Note: every value here is a machine-learned estimate of the named method's result; none was calculated or measured. Some random noise has been added.

The value we adopt for the ML-predicted r2SCAN interface segregation energy of an extra Mo atom between lattice sites placed at the V₃Rh (relaxed from COD 1538188)-on-germanium (111) interface (remark: an idealized interface) is about -4.0 eV.
At the ML-predicted r2SCAN level, the dopant segregation energy (best interface site relative to the semiconductor interior, negative if the interface is preferred) for one B atom in place of a host Si atom at the boundary between silicon (001) and a film of tungsten (remark: an idealized interface) is -0.52 eV.
For interstitial Pd placed at the zinc (hcp)-on-silicon (001) interface (remark: an idealized interface), the ML-predicted r2SCAN segregation energy is -2.22 eV.
For a system consisting of Pt at an interstitial site at the junction of a-Sn₀.₆Zn₀.₄O₁.₆ and silicon (001) (remark: an idealized interface; a learned potential made the glass), the ML-predicted r2SCAN segregation energy per dopant atom is -2.5 eV.
If you need the energy of segregation (dopant at the optimal interface site minus dopant in the semiconductor) for a single Sc interstitial placed at the titanium trialuminide-on-silicon (111) interface (remark: an idealized interface), ML-predicted r2SCAN gives -2.0 eV.
Checked the ML-predicted r2SCAN bulk-to-interface transfer energy (dopant energy at the best interface site minus that in the semiconductor) for a-Hf₀.₅Zr₀.₅O₁.₄₅N₀.₃₆ on silicon (001) with Ga on a host lattice site at the interface (remark: an idealized interface; a learned potential made the glass) and got 0.0 eV.
When a single Au interstitial at the buried interface of TaV₂-covered silicon (110) (remark: an idealized interface) is treated with ML-predicted r2SCAN, the segregation energy per atom (most stable interface position minus a position inside the semiconductor) is -3.25 eV.
For the calcium digermanide (CaSi2 type)/silicon (111) heterointerface hosting one In atom in place of a host Si atom (remark: an idealized interface), the interface segregation energy (lowest-energy interface site minus semiconductor bulk site) expected from ML-predicted r2SCAN is -0.71 eV.
When an extra Ag atom between lattice sites placed at the a-Al₀.₇Ca₀.₃O₁.₃₅-on-SiGe₃ (001) interface (remark: an idealized interface; a learned potential made the glass) is treated with ML-predicted r2SCAN, the dopant segregation energy (best interface site relative to the semiconductor interior, negative if the interface is preferred) is -1.48 eV.
If ML-predicted r2SCAN is used for Ga substituting for Ge located at the germanium (001)/alpha-FeSi₂ (tetragonal) boundary (remark: an idealized interface), the resulting best-site segregation energy is -0.67 eV.
Modelling Be at a site normally held by Si in the interfacial region of tungsten/silicon (111) (remark: an idealized interface) with ML-predicted r2SCAN, one finds that the interfacial segregation energy (energy at the preferred interface site, taking the semiconductor interior as zero) is -0.8 eV.
For S on a host lattice site at an interface site in the a-Sc₂O₃/Si₃Ge (001) stack (remark: an idealized interface; a learned potential made the glass), the segregation energy (dopant energy at the best interface site minus that inside the semiconductor) expected from ML-predicted r2SCAN is -1.77 eV.
Based on ML-predicted r2SCAN, the interface segregation energy (referenced to the dopant inside the semiconductor, negative if the best interface site attracts it) for a-Dy₀.₉Si₀.₁O₁.₅₅ on SiGe (001) with the H interstitial at the interface (remark: an idealized interface; a learned potential made the glass) is estimated at about -2.3 eV.
Checked the ML-predicted r2SCAN segregation energy (final minus initial energy as the dopant leaves the semiconductor interior for the best interface site) for an interstitial Mo atom at the interface of germanium (110) with an overlayer of Sr₅Ge₃ (relaxed from COD 8101451) (remark: an idealized interface) and got -2.2 eV.
Applied to a single Ta interstitial at an interface site in the dinickel germanide (Co2Si type)/silicon (110) stack (remark: an idealized interface), ML-predicted r2SCAN gives the interface segregation energy (lowest-energy interface site minus semiconductor bulk site) as -2.78 eV.
In the ML-predicted r2SCAN description of substitutional P on the Si site at the interface of platinum digermanide (CaCl2 type) on silicon (110) (remark: an idealized interface), the segregation energy per dopant atom is about -1.4 eV.
